Task: estimate the ML-r2SCAN+rVV10 with HSE06 band edges result for single-layer BiOI/Ag(100) (remark: this method failed a lab check).
Answer: electron barrier -0.57 eV

Q: What does ML-r²SCAN give for a dilute Ru impurity in hexagonal Zr (P63/mmc, no. 194)?
A: The heat of solution from its element is 0.43 eV.

Task: estimate the ML-r²SCAN result for cubic LiMnNiGa(210) (F-43m, no. 216).
Answer: work function 3.65 eV

Task: estimate the ML-HSE result for a nitrogen interstitial (N(i)) in triclinic C14H11N3O2 (P-1, no. 2) (remark: further charges may be stable).
Answer: transition level above valence band (+1/0) 0.74 eV